amorphous P0.6Hf0.4O1.46N0.16–GaN interface / ML-r2SCAN with hybrid band edges (remark: a learned potential made the glass; this method failed a lab check) / electron barrier: 3.30 eV
Y5Sc4Ga4 (space group I4/m) / ML-r2SCAN / estimated band gap: 0.00 eV
a-Ge0.65Si0.16Sc0.15Hf0.04O1.107N0.545 / ML-r2SCAN+rVV10 (remark: a learned potential made the glass) / formation energy: -1.74 eV/atom
monoclinic InNbO4 (110) contacted by orthorhombic Ni2Si (101) / ML-r2SCAN+rVV10 with HSE06 band edges (remark: this method failed a lab check) / electron barrier: 1.25 eV
Lu1 Mo1 S3 (space group P-1, #2), (011) facet / ML-r2SCAN / ionization potential: 5.20 eV
cubic ZnTe (110) with a cubic V (110) overlayer / ML-r2SCAN+rVV10 (remark: this method failed a lab check) / work of separation: 2.09 J/m²
Li1 O2 Tl1 (space group R-3m, #166) / ML-HSE06 with spin-orbit coupling where it matters, over all directions / electron effective mass: 0.29 m_e
Cu1 Ga3 Hf4 (space group Pmm2, #25), (001) facet / ML-r2SCAN / adsorption energy of OOH by r2SCAN: 1.92 eV
Ba2Bi2Se5 (space group P-3m1), V on Bi's site, in the growth that favours it most / ML-r2SCAN+rVV10 with HSE06 band edges (remark: further charges may be stable) / formation energy with Fermi level in mid gap: 0.94 eV
Y2Zr2N3 (space group C2/m) / ML-r2SCAN, quasi-harmonic to first order / mean linear thermal expansion at 300 K by r2SCAN: 6.7 10⁻⁶/K
IrO2 (110)/single-layer BiOBr junction / ML-r2SCAN+rVV10 / unrelaxed work of separation: 0.74 J/m²
Hf-doped Ag at 600 K / ML-r2SCAN / free energy of segregation to grain boundaries: -0.09 eV